Machine-learning estimates, not calculations

Crystal & Space group & Case & Functional & Remark & Result \\
\hline
ordered zinc-blende SiGe & - & diffusion of interstitial aluminum, q = 0 & ML-estimated DFT-HSE06 & - & migration barrier 1.43 eV \\
wurtzite ZnO & P63mc & C on O's site next to interstitial Zn & ML-estimated DFT-HSE06 & shallow levels aren't counted & (0/1+) defect level above the top of the valence band 2.4 eV \\
TiO2 & P42/mnm & Ba migration by the vacancy mechanism, rutile, on Ti's site, paired with a vacancy of Ti, charge -6 & ML-predicted DFT-r2SCAN & - & migration barrier 2.18 eV \\
cubic scandium oxide & Ia$\bar{3}$ & magnesium–tellurium complex (Mg$_{Sc}$–Te$_{O}$) & surrogate DFT-HSE06 & shallow levels aren't counted & (1-/1+) defect level above the top of the valence band 2.34 eV \\
cubic yttrium oxide & Ia$\bar{3}$ & silicon–potassium complex (Si$_{Y}$–K$_{i}$) & surrogate DFT-HSE06 & - & complex binding energy for neutral defects (> 0 is attractive) 2.06 eV \\
3C-silicon carbide & - & diffusion of carbon-site sulfur via carbon vacancies, q = 0 & surrogate DFT-r2SCAN & - & migration barrier 4.19 eV \\
monoclinic HfO2 & P21/c & Ta on Hf's site next to interstitial Li & estimated DFT-HSE06 & - & complex binding energy for Fermi level at the host's own trapped hole's level (> 0 is attractive) -0.13 eV \\
wurtzite AlN & P63mc & Lu on Al's site next to interstitial Co & ML-estimated DFT-HSE06 & - & complex binding energy for (Lu$_{Al}$-Co$_{i}$)′ formed from Lu$_{Al}^{×}$ + Co$_{i}$′ (> 0 is attractive) 0.65 eV \\
Si (silicon) & - & chlorine–chromium complex (Cl$_{i}$–Cr$_{i}$) & ML-predicted DFT-HSE06 & shallow levels aren't counted & (0/1+) defect level above the top of the valence band 0.99 eV \\
cubic diamond (carbon) & - & phosphorus–chlorine complex (P$_{C}$–Cl$_{i}$) & ML-estimated DFT-HSE06 & - & complex binding energy for (P$_{C}$-Cl$_{i}$)$^{••}$ formed from P$_{C}^{•}$ + Cl$_{i}^{•}$ (> 0 is attractive) -1.18 eV \\
β-silicon nitride & - & boron–beryllium complex (B$_{Si}$–Be$_{i}$) & ML-predicted DFT-HSE06 & - & complex binding energy for neutral defects (> 0 is attractive) 3.66 eV \\
GaAs (gallium arsenide) & - & lithium–lithium complex (Li$_{Ga}$–Li$_{i}$) & ML-predicted DFT-HSE06 & - & complex binding energy for (Li$_{Ga}$-Li$_{i}$)′ formed from Li$_{Ga}$′′ + Li$_{i}^{•}$ (> 0 is attractive) 0.97 eV \\
monoclinic gallium oxide & - & sulfur–nitrogen complex (S$_{O}$–N$_{i}$) & surrogate DFT-HSE06 & shallow levels aren't counted & (1+/3+) defect level above the top of the valence band 1.7 eV \\
2H-molybdenum disulfide & - & aluminum–gallium complex (Al$_{Mo}$–Ga$_{Mo}$) & ML-estimated DFT-HSE06 & - & complex binding energy for (Al$_{Mo}$-Ga$_{Mo}$)′′′′ formed from Al$_{Mo}$′′ + Ga$_{Mo}$′′ (> 0 is attractive) -1.03 eV \\
low quartz (silica) & - & hafnium–nitrogen complex (Hf$_{Si}$–N$_{i}$) & ML-estimated DFT-HSE06 & - & complex binding energy for (Hf$_{Si}$-N$_{i}$)$^{••}$ formed from Hf$_{Si}^{×}$ + N$_{i}^{••}$ (> 0 is attractive) 0.53 eV \\
monoclinic HfZrO$_4$ (HZO) & Pc & zinc–hydrogen complex (Zn$_{Zr}$–H$_{i}$), an ordered alloy & ML-estimated DFT-HSE06 & shallow levels aren't counted & (3-/1-) defect level above the top of the valence band 4.45 eV \\
bixbyite indium oxide & Ia$\bar{3}$ & phosphorus–tungsten complex (P$_{In}$–W$_{In}$) & surrogate DFT-HSE06 & - & complex binding energy for Fermi level at the conduction band minimum (> 0 is attractive) 0.88 eV \\
tetragonal tin monoxide & - & diffusion of interstitial silicon, q = +2 & estimated DFT-r2SCAN & - & migration barrier 1.01 eV \\
InP (indium phosphide) & - & vacancy–nitrogen complex (Vac$_{In}$–N$_{i}$) & ML-predicted DFT-HSE06 & - & complex binding energy for (Vac$_{In}$-N$_{i}$)′ formed from Vac$_{In}$′ + N$_{i}^{×}$ (> 0 is attractive) 1.91 eV \\
ZnSe (zinc selenide) & - & oxygen–vacancy complex (O$_{Se}$–Vac$_{Zn}$) & ML-estimated DFT-HSE06 & shallow levels aren't counted & (2-/1-) defect level above the top of the valence band 0.78 eV \\
GaN (gallium nitride) & - & tungsten–zinc complex (W$_{Ga}$–Zn$_{Ga}$) & ML-predicted DFT-HSE06 & - & complex binding energy for neutral defects (> 0 is attractive) 3.16 eV \\
CdTe (cadmium telluride) & - & nitrogen–vacancy complex (N$_{Te}$–Vac$_{Te}$) & ML-estimated DFT-HSE06 & shallow levels aren't counted & (1-/1+) defect level above the top of the valence band 1.33 eV \\
α-alumina & - & carbon–tungsten complex (C$_{Al}$–W$_{Al}$) & surrogate DFT-HSE06 & - & complex binding energy for (C$_{Al}$-W$_{Al}$)$^{•••}$ formed from C$_{Al}^{•}$ + W$_{Al}^{••}$ (> 0 is attractive) 0.41 eV \\
hexagonal boron nitride & - & potassium–potassium complex (K$_{i}$–K$_{i}$) & ML-DFT-HSE06 & shallow levels aren't counted & (0/2+) defect level below the bottom of the conduction band 1.91 eV \\